Approximate values from a learned model for possibly hypothetical materials (not calculations).

Within ML-r2SCAN+rVV10, Tl5In10Bi3 (space group C2/m, no. 12) is found to have a Young's modulus of 22.5 GPa.
Sn2Ni2In3 (space group Cmcm, no. 63) was studied in ML-r2SCAN meta-GGA, where its reflectivity (550 nm) equals 65.4 %.
Within ML-r2SCAN meta-GGA, Ba7Al2Zn9Cu12 (space group P2) is found to have a ρλ product along the least favorable axis of 45.5 ×10⁻¹⁶ Ω m².
Cs6Au2Br3ClF24 (space group P21, no. 4) was studied in ML-r2SCAN meta-GGA, where its abs(dh) equals 1.76 pC/N.